Compound & Space group & Functional & Incompressibility [GPa] \\
\hline
Ga2Pt5Zn & No. 139 & ML-DFT (r2SCAN) & 218 \\
PbRhHgAlSe4 & No. 216 & ML-DFT (r2SCAN) & 63 \\